Estimated by a model fitted to DFT

1. Fd-3m MgCu2(111) on I41md NbAs(001): ML-predicted r2SCAN+rVV10 work of separation 3.7 J/m^2